# Output of a DFT surrogate for known or invented materials

Co₃Cr₆SiSe₁₄ (space group C222₁), Co vacancy diffusion, ion charge: 2, path: the easiest by ML-HSE06 on a learned potential's paths -> barrier height for migration 1.17 eV
cubic Pd₃Sn(110) deposited on ferroelectric orthorhombic HfO₂(110) by ML-r²SCAN+rVV10 (remark: this method failed a lab check) -> work per unit area to separate the interface into two free surfaces 1.83 J m-2
Al₄SiS₄ (space group Pa3̄) by ML-r2SCAN -> effective mass of a hole (m*h) 1.95 m_e
K₂LiN₃H₆(100) surface (space group P4₂/m), from the bulk band edges by ML-r2SCAN -> IP 3.38 eV
C3H9AlCl3Rh (space group P21/m) by ML-r²SCAN+rVV10 -> average electron effective mass 5.5 m_e
amorphous SiO2/HfO2 with an oxide layer of 75% Ti and 25% Sr by ML-r2SCAN (remark: a learned potential made the glass; this method failed a lab check; the HfO2 is largely crystalline) -> threshold voltage shift -0.395 V
GaRhTaO6 (space group P42nm) by ML-r²SCAN and HSE06 -> high-frequency dielectric constant 6.72
amorphous silicon-tellurium-selenium (16 at.% Si, 5 at.% Te and 79 at.% Se) by an ML model of a learned potential -> mass density (ρ) 3.72 g cm⁻³